Estimates from a network trained on simulations for real and hypothetical materials

Nb56Al13Co9P22 metallic glass
functional: ML-DFT (r2SCAN)
remark: a learned potential made the glass
E_form: -0.45 eV atom⁻¹